Surrogate-model predictions

A single Nb atom replacing Al directly beside the Mn interstitial in θ-Al2O3 was studied in ML-predicted HSE06 (remark: shallow levels aren't counted), where its transition level below conduction band (+4/+3) equals 4.57 eV.

Within ML-HSE06, a complex of substitutional Lu on the Si sublattice and a Na atom at an interstitial site in α-quartz SiO2 (remark: shallow levels aren't counted) is found to have a depth of the +1/0 level below the CBM of 6.65 eV.

Within ML-estimated HSE06, a complex of a Mn_Hf substitution and titanium substituting for hafnium in monoclinic HfO2 (remark: shallow levels aren't counted) is found to have a transition level below conduction band (+1/0) of 4.6 eV.

Within ML-estimated HSE06, As occupying one Zr site with the Ga-on-Zr substitution as its nearest neighbour in HfZrO4 (Pc) (an ordered alloy) (remark: shallow levels aren't counted) is found to have a charge transition level (+1/0) below the conduction band minimum of 4.8 eV.